Machine-learning estimates, not calculations

Crystal, Space group, System, Functional, Remark, Result
BN, F-43m, Sr on B's site next to Ti on B's site, ML-estimated HSE06 hybrid DFT, shallow levels aren't counted, (+1/0) donor level above the valence band 1.16 eV
α-gallium(III) nitride, -, Ti(Ga)-Ni(i) associate, ML-predicted HSE06 hybrid DFT, shallow levels aren't counted, (+2/+1) double donor level above the valence band 1.21 eV
m-hafnia, -, Se(O)-V(O) associate, estimated HSE06 hybrid DFT, shallow levels aren't counted, (+4/+2) transition level above the valence band 1.41 eV
ceria (CeO2), Fm-3m, Ca on Ce's site next to P on Ce's site, ML-HSE06 hybrid DFT, shallow levels aren't counted, (-1/-3) transition level above the valence band 3.24 eV
cubic yttria, -, Ge(Y)-S(O) associate, ML-HSE06 hybrid DFT, shallow levels aren't counted, (-2/-3) triple acceptor level above the valence band 5.22 eV
alpha-aluminum oxide, -, Sn(Al)-Be(i) associate, surrogate HSE06 hybrid DFT, shallow levels aren't counted, (+3/+1) transition level above the valence band 4.28 eV
4H-SiC, P63mc, Si on C's site next to interstitial Cl, ML-estimated HSE06 hybrid DFT, shallow levels aren't counted, (+3/+2) triple donor level above the valence band 0.35 eV
ZB gallium(III) arsenide, -, F(As)-Fe(i) associate, ML-predicted HSE06 hybrid DFT, shallow levels aren't counted, (+1/0) donor level above the valence band 0.65 eV
bixbyite indium(III) oxide, -, Ag(In)-Be(In) associate, ML-predicted HSE06 hybrid DFT, shallow levels aren't counted, (-1/-2) double acceptor level above the valence band 1.88 eV
monoclinic ZrO2, P21/c, Mg on Zr's site next to Y on Zr's site, ML-estimated HSE06 hybrid DFT, shallow levels aren't counted, (+1/0) donor level above the valence band 0.62 eV
alpha-quartz SiO2, P3221, Al on Si's site next to Na on Si's site, ML-predicted HSE06 hybrid DFT, shallow levels aren't counted, (-3/-4) transition level above the valence band 5.18 eV
rhombohedral perovskite LAO, -, Fe(La)-Mn(Al) associate, estimated HSE06 hybrid DFT, shallow levels aren't counted, (-3/-4) transition level above the valence band 5.25 eV
2H-aluminum nitride, -, In(Al)-N(i) associate, ML-estimated HSE06 hybrid DFT, shallow levels aren't counted, (-1/-3) transition level above the valence band 4.87 eV
hexagonal lanthana, -, Sc(La)-Zn(La) associate, surrogate HSE06 hybrid DFT, shallow levels aren't counted, (+2/+1) double donor level above the valence band 0.6 eV
beta-gallium(III) oxide, -, Si(Ga)-Ta(Ga) associate, estimated HSE06 hybrid DFT, shallow levels aren't counted, (+3/+2) triple donor level above the valence band 3.09 eV
hafnium orthosilicate (HfSiO4), "I41/amd, no. 141", Ga(Si)-Na(Si) associate, ML-estimated HSE06 hybrid DFT, shallow levels aren't counted, (+2/+1) double donor level above the valence band 0.21 eV
2H-tungsten diselenide, -, Lu(W)-Se(i) associate, estimated HSE06 hybrid DFT, shallow levels aren't counted, (0/-1) acceptor level above the valence band 0.43 eV
cubic boron arsenide, "F-43m, no. 216", F(As)-Y(B) associate, ML-estimated HSE06 hybrid DFT, shallow levels aren't counted, (+1/0) donor level above the valence band 0.68 eV
diamond cubic silicon, "Fd-3m, no. 227", Co(i)-Cu(i) associate, ML-predicted HSE06 hybrid DFT, shallow levels aren't counted, (+1/0) donor level above the valence band 0.74 eV
wurtzite ZnO, P63mc, interstitial C next to interstitial Li, ML-HSE06 hybrid DFT, shallow levels aren't counted, (+3/+2) triple donor level above the valence band 0.55 eV
HfZrO4, Pc, "Al on Zr's site next to a vacancy of Zr, an ordered alloy", estimated HSE06 hybrid DFT, shallow levels aren't counted, (-3/-5) transition level above the valence band 2.22 eV
tetragonal germania, -, S(O)-O(i) associate, surrogate HSE06 hybrid DFT, shallow levels aren't counted, (+2/0) transition level above the valence band 1.51 eV
zinc-blende indium(III) phosphide, -, Cl(P)-N(P) associate, surrogate HSE06 hybrid DFT, shallow levels aren't counted, (+2/+1) double donor level above the valence band 1.06 eV
wurtzite BeO, P63mc, Ag on Be's site next to Ga on O's site, ML-predicted HSE06 hybrid DFT, shallow levels aren't counted, (+3/+2) triple donor level above the valence band 1.27 eV